Surrogate-model predictions

{"compound": "monoclinic ZrO2", "space_group": "P2_1/c, monoclinic", "system": "yttrium-indium pair (YZr–InZr)", "method": "ML-HSE06", "remark": "shallow levels aren't counted", "trap level Et − Ev (0/2-) [eV]": 1.17}
{"compound": "CaF2", "space_group": "Fm-3m, cubic", "system": "migration of the germanium interstitial, fluorite-type, neutral", "method": "ML-HSE06", "migration barrier [eV]": 0.75}
{"compound": "monoclinic HfO2", "system": "hydrogen-cobalt pair (H_i–Co_i)", "method": "surrogate HSE06", "remark": "shallow levels aren't counted", "trap level Et − Ev (4+/3+) [eV]": 1.14}
{"compound": "diamond cubic Si", "space_group": "Fd-3m", "system": "As on Si's site next to O on Si's site", "method": "ML-estimated HSE06", "remark": "shallow levels aren't counted", "trap level Et − Ev (1+/0) [eV]": 0.71}
{"compound": "α-quartz SiO2", "space_group": "P3221", "system": "P on O's site next to Sn on Si's site", "method": "ML-HSE06", "remark": "shallow levels aren't counted", "trap level Et − Ev (1+/0) [eV]": 2.97}
{"compound": "alpha-Ge", "system": "manganese-carbon pair (Mn_i–C_Ge)", "method": "ML-predicted HSE06", "pairing energy (positive means attraction) for C_Ge^0 + Mn_i^1+ → (C_Ge-Mn_i)^1+ [eV]": 0.29}
{"compound": "cubic diamond (C)", "system": "beryllium-silicon pair (Be_i–Si_C)", "method": "ML-HSE06", "pairing energy (positive means attraction) for Si_C^0 + Be_i^1+ → (Si_C-Be_i)^1+ [eV]": -0.11}
{"compound": "SiC", "space_group": "F-43m", "system": "In migration by the interstitial mechanism, 3C, charge +1", "method": "ML-estimated HSE06", "migration barrier [eV]": 2.4}
{"compound": "alpha-Al2O3", "system": "vacancy-sodium pair (VAl–NaAl)", "method": "surrogate HSE06", "pairing energy (positive means attraction) for Na_Al^1- + V_Al^0 → (Na_Al-V_Al)^1- [eV]": 1.62}
{"compound": "zinc-blende SiGe", "space_group": "F-43m", "system": "interstitial Be next to interstitial Li, an ordered alloy", "method": "ML-predicted HSE06", "pairing energy (positive means attraction) for Fermi energy at the conduction band edge [eV]": 0.36}
{"compound": "cubic GaAs", "system": "oxygen-beryllium pair (O_i–Be_Ga)", "method": "ML-estimated HSE06", "pairing energy (positive means attraction) for Be_Ga^1- + O_i^0 → (Be_Ga-O_i)^1- [eV]": 0.35}
{"compound": "wurtzite GaN", "system": "iron-beryllium pair (Fe_i–Be_Ga)", "method": "ML-HSE06", "remark": "shallow levels aren't counted", "trap depth Ec − Et (1+/0) [eV]": 1.47}
{"compound": "Cu2O", "space_group": "Pn-3m, cubic", "system": "tin-silicon pair (SnCu–SiCu)", "method": "ML-estimated HSE06", "remark": "shallow levels aren't counted", "trap level Et − Ev (2+/1+) [eV]": 0.92}
{"compound": "2H-MoS2", "system": "lithium-germanium pair (LiMo–GeMo)", "method": "surrogate HSE06", "pairing energy (positive means attraction) for Ge_Mo^0 + Li_Mo^0 → (Ge_Mo-Li_Mo)^0 [eV]": 0.71}
{"compound": "zinc-blende InP", "space_group": "F-43m, cubic", "system": "carbon-boron pair (C_i–B_In)", "method": "ML-estimated HSE06", "pairing energy (positive means attraction) for B_In^0 + C_i^2+ → (B_In-C_i)^2+ [eV]": 1.31}
{"compound": "ZnSe", "space_group": "F-43m, cubic", "system": "migration of the indium interstitial, zinc-blende, +3 charge state", "method": "surrogate HSE06", "migration barrier [eV]": 1.19}
{"compound": "HfZrO4", "space_group": "Pc, monoclinic", "system": "vacancy-boron pair (VZr–BHf), an ordered alloy", "method": "ML-predicted HSE06", "pairing energy (positive means attraction) for B_Hf^1- + V_Zr^2- → (B_Hf-V_Zr)^3- [eV]": 0.79}
{"compound": "hexagonal La2O3", "system": "iron-yttrium pair (Fe_i–Y_La)", "method": "surrogate HSE06", "remark": "shallow levels aren't counted", "trap depth Ec − Et (2+/1+) [eV]": 2.76}
{"compound": "β-Si3N4", "system": "oxygen-vacancy pair (O_i–V_N)", "method": "ML-HSE06", "remark": "shallow levels aren't counted", "trap depth Ec − Et (1+/1-) [eV]": 3.9}
{"compound": "AlAs", "space_group": "F-43m, cubic", "system": "migration of the tin interstitial, zinc-blende, +2 charge state", "method": "ML-estimated r²SCAN", "migration barrier [eV]": 1.48}
{"compound": "InGaZnO4", "space_group": "P2/m, monoclinic", "system": "nitrogen-germanium pair (N_i–Ge_Zn), an ordered alloy", "method": "ML-HSE06", "pairing energy (positive means attraction) for Ge_Zn^2+ + N_i^1- → (Ge_Zn-N_i)^1+ [eV]": 1.18}
{"compound": "B4 ZnO", "system": "carbon-magnesium pair (C_i–Mg_Zn)", "method": "ML-estimated HSE06", "remark": "shallow levels aren't counted", "trap level Et − Ev (1+/0) [eV]": 1.8}
{"compound": "HfSiO4", "space_group": "I41/amd", "system": "B on Hf's site next to Ga on Hf's site", "method": "ML-estimated HSE06", "pairing energy (positive means attraction) for B_Hf^3- + Ga_Hf^1- → (B_Hf-Ga_Hf)^4- [eV]": -0.31}
{"compound": "sinoite (Si2N2O)", "system": "iron-iodine pair (Fe_i–I_O)", "method": "ML-HSE06", "remark": "shallow levels aren't counted", "trap level Et − Ev (2+/1+) [eV]": 2.2}
{"compound": "CuAu-I ordered InGaAs2", "system": "fluorine-fluorine pair (F_i–F_As), an ordered alloy", "method": "estimated HSE06", "pairing energy (positive means attraction) for Fermi energy at the conduction band edge [eV]": 1.72}
{"compound": "bixbyite Y2O3", "system": "carbon-zinc pair (C_i–Zn_Y)", "method": "surrogate HSE06", "pairing energy (positive means attraction) for Zn_Y^1- + C_i^4+ → (Zn_Y-C_i)^3+ [eV]": 2.84}
{"compound": "2H-WSe2", "system": "nitrogen-magnesium pair (NSe–MgW)", "method": "estimated HSE06", "pairing energy (positive means attraction) for neutral defects [eV]": 0.54}
{"compound": "w-AlN", "system": "silicon-chlorine pair (SiAl–ClN)", "method": "estimated HSE06", "pairing energy (positive means attraction) for neutral defects [eV]": 1.54}
{"compound": "periclase (MgO)", "system": "nitrogen-scandium pair (N_i–Sc_Mg)", "method": "surrogate HSE06", "remark": "shallow levels aren't counted", "trap level Et − Ev (0/1-) [eV]": 6.52}
{"compound": "GaP", "space_group": "F-43m", "system": "S migration by the interstitial mechanism, zinc-blende, charge +1", "method": "ML-HSE06", "migration barrier [eV]": 1.1}
{"compound": "BN", "space_group": "P6_3/mmc, hexagonal", "system": "migration of the potassium interstitial, hexagonal, +1 charge state", "method": "ML-predicted r²SCAN", "migration barrier [eV]": 0.43}
{"compound": "zinc-blende CdTe", "space_group": "F-43m, cubic", "system": "zinc-lanthanum pair (ZnCd–LaCd)", "method": "ML-estimated HSE06", "pairing energy (positive means attraction) for La_Cd^1+ + Zn_Cd^0 → (La_Cd-Zn_Cd)^1+ [eV]": 0.1}